ML estimates for real and hypothetical materials (not calculations):

W2VPt [P42/mmc]
functional: ML-r²SCAN
stiffness coefficient c12: 149 GPa